At the ML-r²SCAN level, triclinic Pb2V2O7 (P-1, no. 2) shows a stiffness coefficient c66 of 21 GPa. At the ML-r²SCAN+rVV10 level, triclinic C16H14CuIP2S3 (P-1, no. 2) shows a stiffness coefficient c66 of 6 GPa.